All values below are estimates from a machine-learned model of what the named method would give, not calculations or measurements. Some random noise has been added.

Estimated r2SCAN predicts the bulk-to-interface transfer energy (dopant energy at the best interface site minus that in the semiconductor) for the aluminum-on-Ge substitution at the interface that germanium(110) forms with yttrium monosilicide (CrB type) (remark: an idealized interface) to be -0.7 eV.
For interstitial gold at the interface that silicon(100) forms with Ti₃Cu₄ (remark: an idealized interface), we find the estimated r2SCAN segregation energy to be about -3.0 eV.
The dopant segregation energy that estimated r2SCAN assigns to the Be₅Au/silicon(110) interface with an extra aluminum atom between lattice sites (remark: an idealized interface) is about -2.2 eV.
The estimated r2SCAN interfacial segregation energy for tin at a site normally held by Si at an interface site in the gadolinium/SiGe(110) stack (remark: an idealized interface) is about -0.83 eV.
For the bulk-to-interface transfer energy (dopant energy at the best interface site minus that in the semiconductor) of the sulfur-on-Si substitution at the interface between a-Al₀.₆Nd₀.₄O₁.₅ and silicon(100) (remark: an idealized interface; a learned potential made the glass), estimated r2SCAN yields about -0.8 eV.
At the estimated r2SCAN level, the segregation energy for the Au₅Sn/SiGe(110) heterointerface hosting antimony occupying one Si site (remark: an idealized interface) is -0.9 eV.
At the estimated r2SCAN level, the segregation energy (negative when the best interface site is more stable than a site inside the semiconductor) for an interstitial aluminum atom in the interfacial region of LaNi₃/silicon(111) (remark: an idealized interface) is about -3.2 eV.
In this work, the interface segregation energy (lowest-energy interface site minus semiconductor bulk site) for an interstitial zirconium atom at the interface that silicon(100) forms with scandium monogermanide (remark: an idealized interface) at the estimated r2SCAN level is -3.0 eV.
This section concerns an interstitial manganese atom at the interface that silicon(100) forms with HfRh (remark: an idealized interface), whose best-site segregation energy (interface minus semiconductor interior) in estimated r2SCAN is -3.1 eV.
Question: For magnesium at a site normally held by Si at the dizirconium silicide/SiGe(110) interface (remark: an idealized interface), what is the energy of segregation (dopant at the optimal interface site minus dopant in the semiconductor) in estimated r2SCAN? Answer: -2.6 eV.
The estimated r2SCAN number for the segregation energy (best interface site versus semiconductor bulk, negative values favour pile-up) of an interface between titanium digermanide and germanium(111) containing a single vanadium interstitial (remark: an idealized interface) is -2.9 eV.
Going by estimated r2SCAN, the segregation energy per dopant atom for an extra nitrogen atom between lattice sites where nickel germanide (MnP type) meets silicon(110) (remark: an idealized interface) should be -1.82 eV.
